# Output of a DFT surrogate for possibly hypothetical materials

When La on Ca's site in Ca2SiSe4 (Pnma) is calculated with ML-r2SCAN+rVV10 with HSE06 band edges (remark: further charges may be stable), the charge-state transition level (0/-) referenced to the VBM is 3.21 eV. When a-B0.73Si0.27O0.958N0.451 is calculated with ML-r2SCAN+rVV10 (remark: a learned potential made the glass), the tensile modulus is 65 GPa.